Within ML-r2SCAN+rVV10, AgInTiTe4 (I-4, tetragonal) (at 300 K) is found to have an isotopically pure lattice thermal conductivity of 1.56 W m⁻¹ K⁻¹. Within ML-r²SCAN, ScTaO4 (scandium tantalate) (C2/c, monoclinic) is found to have a hole effective mass of 2.16 m0. Ca(Sr) in CaSr3F8 (Pm-3m, cubic) (in the growth that favours it most) was studied in ML-r2SCAN with HSE06 band edges (remark: further charges may be stable), where its energy of defect formation with the Fermi level at the gap centre equals -0.10 eV. Within ML-r2SCAN+rVV10, Se-W-Si glass (32 at.% W and 27 at.% Si, balance Se) (remark: a learned potential made the glass) is found to have a formation energy per atom (E_form) of -0.23 eV/atom. S(N) in CuIn2Si2N5 (Cmc21, orthorhombic) was studied in ML-HSE06 (remark: further charges may be stable), where its donor level (0/+) above Ev equals 1.77 eV. Within ML-r2SCAN+rVV10, non-crystalline SiZrMgAlOxNy (Si:Zr:Mg:Al = 70:17:7:6, O:N = 72:28) (remark: a learned potential made the glass) is found to have a Young's modulus E of 118 GPa. Within ML-r²SCAN, NaTmO2 (R-3m) is found to have a high-frequency dielectric constant ε∞ (r2SCAN) of 3.33. Within ML-r²SCAN, HgAl2Se4 (Pnma, orthorhombic) is found to have a clamped-ion dielectric permittivity ε(∞) of 7.29. Within ML-HSE06, Ca(Ge) in Ag2CaGeS4 (I-4, tetragonal) (remark: further charges may be stable) is found to have an acceptor ionization energy (−/0) of 0.61 eV. A neutral In vacancy in Sr6In5N (R-3c) (In-rich) was studied in ML-r²SCAN, where its E_form equals 1.51 eV. Within ML-r²SCAN, a V3Sb/AlGaN2(0001) stack is found to have an interfacial energy γ of 0.92 J/m2. Se vacancy in WSrSe2S2 (P-6m2) (in the growth that favours it most) was studied in ML-r2SCAN+rVV10 with HSE06 band edges (remark: further charges may be stable), where its energy of defect formation with the Fermi level at the gap centre equals 1.63 eV. IrO2 on ZnO(0001) was studied in ML-r2SCAN with HSE06 band edges (remark: this method failed a lab check), where its Schottky barrier height for electrons equals 1.21 eV. Within ML-r²SCAN, the (0001) facet of ScInAl2O6 (P-3m1, trigonal) is found to have a specific surface energy of 1.28 J/m2. Within ML-r²SCAN, strontium in copper at 400 K is found to have a ΔG_seg (bulk → GB) of -2.00 eV. Within ML-HSE06, Sc5Sb2P (Pnma, orthorhombic) is found to have an estimated band gap Eg of 0.00 eV.